According to ML-r²SCAN+rVV10 with HSE06 band edges, P21/c SrBiO3(10-1) on Pbam PbZrO3(001) has a conduction offset (film less substrate) of -1.94 eV. At the ML-r²SCAN+rVV10 with HSE06 band edges level, Si₃Ge(110) [diamond structure (100)] on a Ge₄As₂Te₇(0001) substrate shows a conduction offset (film less substrate) of 0.27 eV. At the ML-r²SCAN+rVV10 with HSE06 band edges level, cubic ZrO₂(111) on a MgAl₂C₂(0001) substrate shows a conduction offset (film less substrate) of -1.14 eV. According to ML-r²SCAN+rVV10 with HSE06 band edges, P21/c SrNb2O6(010) on P21/c LaTaO4(100), fit 2 has a conduction offset (film less substrate) of -0.65 eV. According to ML-r²SCAN+rVV10 with HSE06 band edges, TeO₃(112̄0) on a ZnSe(110) substrate has a conduction offset (film less substrate) of -1.83 eV. At the ML-r²SCAN+rVV10 with HSE06 band edges level, SrTiN₂(001) on a K₂MgH₄(001) substrate shows a conduction offset (film less substrate) of -1.14 eV. According to ML-r²SCAN+rVV10 with HSE06 band edges, Mg₂GeO₄(110) on a Pb₃O₄(100) substrate has a conduction offset (film less substrate) of 1.92 eV. At the ML-r²SCAN+rVV10 with HSE06 band edges level, TlInSe₂(211) on a CaAl₄O₇(100) substrate shows a conduction offset (film less substrate) of -2.31 eV. At the ML-r²SCAN+rVV10 with HSE06 band edges level, Cu₂SnS₃(010) on an InGaP₂(001) [zincblende (100)] substrate, coincidence cell 2 shows a conduction offset (film less substrate) of -0.94 eV. At the ML-r²SCAN+rVV10 with HSE06 band edges level, TlBiS₂(0001) on a SrBi₂Ta₂O₉(100) substrate shows a conduction offset (film less substrate) of -0.21 eV. According to ML-r²SCAN+rVV10 with HSE06 band edges, ZnTe(100) on a SnS₂(0001) substrate has a conduction offset (film less substrate) of 1.91 eV. At the ML-r²SCAN+rVV10 with HSE06 band edges level, ZnSiO₃(100) on an AlP(110) substrate shows a conduction offset (film less substrate) of 0.82 eV. At the ML-r²SCAN+rVV10 with HSE06 band edges level, GeSb₂Te₄(0001) on a GdNbO₄(110) substrate (remark: 4f levels left out) shows a conduction offset (film less substrate) of -3.19 eV. At the ML-r²SCAN+rVV10 with HSE06 band edges level, CdTe(110) on a Ca₄P₂O(001) substrate shows a conduction offset (film less substrate) of -0.76 eV. According to ML-r²SCAN+rVV10 with HSE06 band edges, HfSe₂(0001) on a Te₂O₅(001) substrate has a conduction offset (film less substrate) of 0.07 eV. According to ML-r²SCAN+rVV10 with HSE06 band edges, Bi₂Ti₄O₁₁(201) on a WS₂(0001) substrate has a conduction offset (film less substrate) of 0.11 eV.